{"formula": "bilayer TaSe2Cl2", "xc": "ML-r2SCAN+rVV10", "remark": "this method failed a lab check", "work of separation [J/m²]": 0.234}
{"formula": "Sb2TeSe2 in bilayer form", "xc": "ML-r2SCAN+rVV10", "remark": "this method failed a lab check", "work of separation [J/m²]": 0.311}
{"formula": "bilayer HgBr2", "xc": "ML-r2SCAN+rVV10", "remark": "this method failed a lab check", "work of separation [J/m²]": 0.234}
{"formula": "NaW2O2I6 in bilayer form", "xc": "ML-r2SCAN+rVV10", "remark": "this method failed a lab check", "work of separation [J/m²]": 0.253}
{"formula": "CrOI in bilayer form", "xc": "ML-r2SCAN+rVV10", "remark": "this method failed a lab check", "work of separation [J/m²]": 0.265}
{"formula": "FeOBr in bilayer form", "xc": "ML-r2SCAN+rVV10", "remark": "this method failed a lab check", "work of separation [J/m²]": 0.232}
{"formula": "CuZr2NH2Br in bilayer form", "xc": "ML-r2SCAN+rVV10", "remark": "this method failed a lab check", "work of separation [J/m²]": 0.352}
{"formula": "bilayer ZrNI", "xc": "ML-r2SCAN+rVV10", "remark": "this method failed a lab check", "work of separation [J/m²]": 0.261}
{"formula": "MgB2Se6 in bilayer form", "xc": "ML-r2SCAN+rVV10", "remark": "this method failed a lab check", "work of separation [J/m²]": 0.264}
{"formula": "YCl3 in bilayer form", "xc": "ML-r2SCAN+rVV10", "remark": "this method failed a lab check", "work of separation [J/m²]": 0.149}
{"formula": "bilayer AlTe", "xc": "ML-r2SCAN+rVV10", "remark": "this method failed a lab check", "work of separation [J/m²]": 0.215}
{"formula": "HfNI in bilayer form", "xc": "ML-r2SCAN+rVV10", "remark": "this method failed a lab check", "work of separation [J/m²]": 0.277}
{"formula": "bilayer PdAsS", "xc": "ML-r2SCAN+rVV10", "remark": "this method failed a lab check", "work of separation [J/m²]": 0.458}
{"formula": "TaO2I in bilayer form", "xc": "ML-r2SCAN+rVV10", "remark": "this method failed a lab check", "work of separation [J/m²]": 0.275}
{"formula": "bilayer MgAsSe3", "xc": "ML-r2SCAN+rVV10", "remark": "this method failed a lab check", "work of separation [J/m²]": 0.242}
{"formula": "MgB2S6 in bilayer form", "xc": "ML-r2SCAN+rVV10", "remark": "this method failed a lab check", "work of separation [J/m²]": 0.250}
{"formula": "TiAs2 in bilayer form", "xc": "ML-r2SCAN+rVV10", "remark": "this method failed a lab check", "work of separation [J/m²]": 0.433}
{"formula": "bilayer Ti3S2", "xc": "ML-r2SCAN+rVV10", "remark": "this method failed a lab check", "work of separation [J/m²]": 0.460}
{"formula": "PuTe2Se in bilayer form", "xc": "ML-r2SCAN+rVV10", "remark": "this method failed a lab check", "work of separation [J/m²]": 0.377}
{"formula": "bilayer MgGa2S4 (space group 186)", "xc": "ML-r2SCAN+rVV10", "remark": "this method failed a lab check", "work of separation [J/m²]": 0.253}
{"formula": "BaSbS2F in bilayer form", "xc": "ML-r2SCAN+rVV10", "remark": "this method failed a lab check", "work of separation [J/m²]": 0.351}
{"formula": "Ta2S in bilayer form", "xc": "ML-r2SCAN+rVV10", "remark": "this method failed a lab check", "work of separation [J/m²]": 0.622}
{"formula": "bilayer WSe2 (space group 160)", "xc": "ML-r2SCAN+rVV10", "remark": "this method failed a lab check", "work of separation [J/m²]": 0.350}
{"formula": "PbO(OH)2 in bilayer form", "xc": "ML-r2SCAN+rVV10", "remark": "this method failed a lab check", "work of separation [J/m²]": 0.640}
{"formula": "Pt5P2S4 in bilayer form", "xc": "ML-r2SCAN+rVV10", "remark": "this method failed a lab check", "work of separation [J/m²]": 0.481}
{"formula": "bilayer LuNaP2Se6", "xc": "ML-r2SCAN+rVV10", "remark": "this method failed a lab check", "work of separation [J/m²]": 0.236}
{"formula": "CrSiTe3 in bilayer form", "xc": "ML-r2SCAN+rVV10", "remark": "this method failed a lab check", "work of separation [J/m²]": 0.274}
{"formula": "bilayer NiC4N2H8O4", "xc": "ML-r2SCAN+rVV10", "remark": "this method failed a lab check", "work of separation [J/m²]": 0.549}
{"formula": "Bi4S3Se3 in bilayer form", "xc": "ML-r2SCAN+rVV10", "remark": "this method failed a lab check", "work of separation [J/m²]": 0.286}
{"formula": "TiVSe4 in bilayer form", "xc": "ML-r2SCAN+rVV10", "remark": "this method failed a lab check", "work of separation [J/m²]": 0.349}
{"formula": "bilayer HfSe", "xc": "ML-r2SCAN+rVV10", "remark": "this method failed a lab check", "work of separation [J/m²]": 0.518}
{"formula": "bilayer TaMn2S2", "xc": "ML-r2SCAN+rVV10", "remark": "this method failed a lab check", "work of separation [J/m²]": 0.385}